HfMg₇Ti₁₂Ir₄ [P-3c1, #165]
functional: ML-r2SCAN meta-GGA
daylight through a 10 nm film: 23.7 %

SrPu₃AgSn₂Ir [C2/m, #12]
functional: ML-r2SCAN meta-GGA
states at the Fermi level: 0.79 per eV per atom